Estimates, from a fitted model

Columns: ML-estimated band gap [eV]; ML-estimated room-temperature thermal conductivity [W/(m K)]; ML-estimated bulk modulus [GPa]
KBTe2 is 1.96, 1.78, 15.2
MgCr2Te4 is 0.71, 2.23, 54
Si0.95Se0.05O2 is 7.52, 4.53, 45.9
Cd0.3Pb2.7O4 is 2.10, 1.12, 62
Cs2MnSb2S6 is 1.82, 0.69, 19.6
HgH is 2.42, 9.6, 20.7
YTlSe2 (R-3m) is 1.56, 1.21, 42.1
InSnAs0.8Sb0.2Se is 0.52, 1.45, 38.4
Fe2Ge2O7 is 2.68, 8.4, 122
HTiPO5 (Pna21, No. 33) is 3.55, 3.31, 72
caesium cadmium triiodide is 3.25, 0.335, 13.7
CoIn2MoO7 is 1.97, 2.41, 153
CeZr3N5 is 1.59, 5.4, 183
Hg0.4Fe0.6PS is 0.55, 3.26, 89
BiCuOS0.79Se0.21 (P4/nmm, No. 129) is 1.00, 0.82, 87
Na2Hg3S4 is 2.28, 0.65, 30.1